Estimates for ideal, clean interfaces

Formula, Functional, Remark, Result
HoTl(111)/VB2(10-11), ML-estimated r2SCAN+rVV10, -, interface separation energy 2.47 J m⁻²
Al(111)–KMgF3(110) (cubic perovskite structure) interface, ML-estimated r2SCAN+rVV10, this method failed a lab check: a work of adhesion's change between two substrates, work of interfacial separation per unit area 0.5 J m⁻²
TaNi3(100)/Sr2Sn(001), ML-estimated r2SCAN+rVV10, this method failed a lab check: work of separation, interface separation energy 2.02 J m⁻²
CuZn(110)–VB(101) (CrB structure) interface, ML-estimated r2SCAN+rVV10, "this method has passed no lab check, and failed one on pairs that react", work of interfacial separation per unit area 3.22 J m⁻²